* junction between Ga0.75In0.25As and In0.8125Al0.1875As0.125P0.875 on a (001) AlAs0.375Sb0.625 substrate: ML-HSE06 + SOC (remark: this method failed a lab check) conduction band offset ΔE_c (positive if lower in the first layer) 0.49 eV
* monolayer ZrS2 on In(101): ML-r2SCAN+rVV10 unrelaxed work of separation W_sep 0.57 J m⁻²
* O-doped Cu at 750 K: ML-DFT (r2SCAN) free energy of grain boundary segregation -0.81 eV
* F-terminated diamond(001)–YIn3 interface: ML-r2SCAN with HSE06 band edges (remark: this method failed a lab check) n-type SBH 0.58 eV
* non-crystalline Si-Ta-Lu-Al-O (cation ratio Si:Ta:Lu:Al = 68:12:11:9): ML-r2SCAN with HSE06's shift (remark: a learned potential made the glass; this method failed a lab check) predicted optical band gap (Tauc) 5.47 eV
* Cs3(ZrO3)Cl [R-3c, no. 167]: ML-hybrid DFT (HSE06) predicted E_g 4.97 eV
* (111) manganese molybdate surface [P2/c, no. 13], from the bulk band edges: ML-r2SCAN+U ionization energy 6.75 eV
* BeSrSi2As4 [I-4, no. 82], boron-on-silicon substitution (B_{Si}): an ML model of the study of a defect (r2SCAN, against HSE06's band edges) (remark: further charges may be stable) formation energy of the defect with the Fermi level at mid-gap, under growth conditions that favour it 0.95 eV
* Ba(N3)I [P2_1/m, no. 11]: ML-DFT (r2SCAN) (remark: without LO-TO splitting) maximum zone-center phonon frequency (no LO-TO splitting) 2215 cm-1
* MnBe5Si6Te6 [P21]: ML-DFT (r2SCAN) lattice contribution to the thermal conductivity at 300 K (directional average, single isotope per element, r2SCAN + BTE) 21.5 W/(m·K)
* junction between PbHfO3 and BaTi0.75Hf0.25O3 on a (001) KTaO3 substrate: an ML model of a dielectric-dependent hybrid + SOC (remark: this method failed a lab check) conduction band offset ΔE_c (positive if lower in the first layer) -0.37 eV
* (001) Mn3IrN surface [P-4m2, no. 115]: ML-DFT (r2SCAN) E_surf 1.63 J m⁻²
* SrZnF4 [I4/mcm], (001) surface: ML-r2SCAN+U+rVV10 ionization energy 8.42 eV
* Cu3AuP [P2_1/m, no. 11]: ML-DFT (r2SCAN) plasma energy 4.50 eV
* Sc2Hf2O7 [P21/c]: ML-r2SCAN, quasi-harmonic to first order r2SCAN-calculated average linear thermal expansivity at T = 300 K 2.9 10⁻⁶/K
* Cu2CdSiSe3S [Cm, no. 8]: ML-DFT (r2SCAN) lattice contribution to the thermal conductivity at 300 K (directional average, single isotope per element, r2SCAN + BTE) 3.4 W/(m·K)